Calculated results with some random noise added

Compound	Symmetry	Case	Functional	Remark	Result
hafnium zirconate (HfZrO₄)	Pc, No. 7	F–vacancy defect pair (F_O–V_Zr), compositionally ordered alloy	approximate HSE	the host may rearrange around F_O–v_Zr(0); F_O–v_Zr can rearrange into a lower defect; the host may rearrange around v_Zr(-1); v_Zr can rearrange into a lower defect	pair binding energy (positive = bound) for (F_O–V_Zr)[0] formed from F_O[1+] + V_Zr[1-] 1.07 eV
gallium(III) nitride (GaN)	P6₃mc, No. 186	interstitial Ca (Caᵢ) diffusion, wurtzite, q=+2	approximate r²SCAN	-	migration barrier within the (0 0 1) plane 1.35 eV
4H-carborundum	-	Be–Be defect pair (Be_Si–Be_Si)	approximate HSE	Be_Si–Be_Si(0) may not be converged; Be_Si–Be_Si can rearrange into a lower defect	pair binding energy (positive = bound) for Fermi energy at the valence band edge 0.59 eV
baddeleyite-type hafnium dioxide	-	C–F defect pair (C_O–Fᵢ)	approximate HSE	C_O–F_i(+4) can rearrange into a lower defect; C_O–F_i(+3) can rearrange into a lower defect; C_O–F_i can rearrange into a lower defect	transition level ε(4+/3+) measured from the VBM 1.74 eV
monoclinic zirconium oxide	-	C–Ga defect pair (C_O–Ga_Zr)	approximate HSE	-	pair binding energy (positive = bound) for (C_O–Ga_Zr)[1+] formed from C_O[2+] + Ga_Zr[1-] 2.51 eV
gallia (Ga₂O₃)	C2/m, No. 12	interstitial N (Nᵢ) diffusion, β-phase, q=+3	approximate r²SCAN	-	energy barrier for migration along [0 1 0] 0 eV
ZB gallium(III) arsenide	-	B–N defect pair (B_Ga–N_As)	approximate HSE	B_Ga–N_As(-2) has rearranged away from the named sites	transition level ε(0/2-) measured from the VBM 1.08 eV
beta-trisilicon tetranitride	-	Ti–vacancy defect pair (Ti_Si–V_Si)	approximate HSE	the host may rearrange around Ti_Si–v_Si(-1); Ti_Si–v_Si can rearrange into a lower defect; v_Si can rearrange into a lower defect	pair binding energy (positive = bound) for (Ti_Si–V_Si)[1-] formed from Ti_Si[0] + V_Si[1-] 0.78 eV
scandium(III) oxide (Sc₂O₃)	Ia3̄, No. 206	interstitial Sb (Sbᵢ) diffusion, bixbyite, q=+5	approximate HSE	r2SCAN's barrier changed by +0.54 eV from the smaller supercell to the larger, so it may not be converged in the cell's size	migration barrier for 3D diffusion 3.29 eV
elemental silicon (Si)	Fd3̄m, No. 227	vacancy-assisted diffusion of substitutional Bi on Si sites, diamond-cubic, q=-1, unpaired electrons: 2	approximate HSE	If the spin changes on the way, to 0 unpaired electrons, the barrier in r2SCAN could be as low as 1.65 eV; If the spin changes on the way, to 0 unpaired electrons, the barrier in HSE06 could be as low as 1.52 eV	migration barrier for 3D diffusion 2.15 eV
h-BN	P63/mmc	Be on B's site next to Mg on B's site	approximate HSE	Be_B–Mg_B(-2) has rearranged away from the named sites	pair binding energy (positive = bound) for Fermi energy at the conduction band edge -0.2 eV